| formula | functional | remark | result |
|---|---|---|---|
| interface of Bi0.5La0.5InO3 with Pb0.5Sr0.5TiO3, strained to KTaO3 (001) | an ML model of a dielectric-dependent hybrid with spin–orbit coupling | this method failed a lab check | valence band offset of La0.5Bi0.5InO3 with respect to Sr0.5Pb0.5TiO3 -0.16 eV |
| interface of KNb0.25Ta0.75O3 with SrZrO3, strained to GdScO3 (001) | an ML model of a dielectric-dependent hybrid with spin–orbit coupling | this method failed a lab check | valence band offset of KTa0.75Nb0.25O3 with respect to SrZrO3 0.30 eV |
| AgNb0.5Sb0.5O3/SrSnO3 on PbSn0.75Ti0.25O3(001) | an ML model of a dielectric-dependent hybrid with spin–orbit coupling | this method failed a lab check | valence band offset of AgNb0.5Sb0.5O3 with respect to SrSnO3 1.03 eV |
| interface of Bi0.5Y0.5InO3 with La0.5Y0.5Al0.75Ga0.25O3, strained to La0.5Bi0.5Al0.5Sc0.5O3 (001) | an ML model of a dielectric-dependent hybrid with spin–orbit coupling | this method failed a lab check | valence band offset of Y0.5Bi0.5InO3 with respect to La0.5Y0.5Al0.75Ga0.25O3 1.15 eV |